ML estimates for known or invented materials (not simulated directly)

* Ru2Si3 (space group Pbcn), P on Si's site: ML-r²SCAN with HSE06 band edges (remark: further charges may be stable) E(0/1-) - E_VBM 1.08 eV
* Bi2Ge3O9 (space group P63/m), Pb on Bi's site: ML-DD-RSH-CAM (remark: further charges may be stable) E(0/1-) - E_VBM 1.82 eV
* CuSbTeSe (space group No. 62), Sb on the Se site: ML-r²SCAN+rVV10 with HSE06 band edges (remark: further charges may be stable) E(0/1-) - E_VBM 0.04 eV
* magnesium tin oxide (MgSn2O3) (space group No. 62), vanadium-for-Sn substitution: ML-r²SCAN with HSE06 band edges (remark: further charges may be stable) E(0/1-) - E_VBM 1.58 eV
* TiHf5Ba2Ra4O18 (space group No. 2), missing Ra atom: ML-r²SCAN with HSE06 band edges (remark: further charges may be stable) E(0/1-) - E_VBM 0.58 eV
* thallium cobalt fluoride (Tl2CoF4) (space group No. 139), missing Tl atom: ML-HSE06 hybrid DFT (remark: further charges may be stable) E(0/1-) - E_VBM 0.83 eV
* silver gallium indium sulfide (Ag2GaInS4) (space group No. 82), Mg-for-In substitution: ML-HSE06 hybrid DFT (remark: further charges may be stable) E(0/1-) - E_VBM 0.05 eV
* Ga7BN8 (space group No. 8), Ni-for-B substitution: ML-HSE06 hybrid DFT (remark: further charges may be stable) E(0/1-) - E_VBM 1.47 eV
* lanthanum scandate (space group No. 62), Sc on the La site: ML-HSE06 hybrid DFT (remark: further charges may be stable) E(0/1-) - E_VBM 5.46 eV
* kesterite silver zinc tin sulfide, missing Ag atom: ML-r²SCAN with HSE06 band edges (remark: further charges may be stable) E(0/1-) - E_VBM 0.07 eV
* palladium tantalum sulfide (Pd3Ta2S8) (space group No. 164), interstitial S: ML-r²SCAN+rVV10 with HSE06 band edges (remark: further charges may be stable) E(0/1-) - E_VBM 1.69 eV
* ordered ZnTe0.25Se0.75 (space group No. 160), N-for-Te substitution: ML-HSE06 hybrid DFT (remark: further charges may be stable) E(0/1-) - E_VBM 0.06 eV
* tricalcium tungstate (space group No. 148), interstitial H: ML-DD-RSH-CAM (remark: further charges may be stable) E(0/1-) - E_VBM 5.66 eV
* Sc8W3Se3S12O6 (space group P-1), interstitial W: ML-r²SCAN with HSE06 band edges (remark: further charges may be stable) E(0/1-) - E_VBM 1.47 eV
* bismuth copper zirconium oxide (Bi16CuZr15O56) (space group No. 1), Se-for-O substitution: ML-DD-RSH-CAM (remark: further charges may be stable) E(0/1-) - E_VBM 2.30 eV
* Co3O7P (space group No. 160), missing Co atom: ML-HSE06 hybrid DFT (remark: further charges may be stable) E(0/1-) - E_VBM 1.44 eV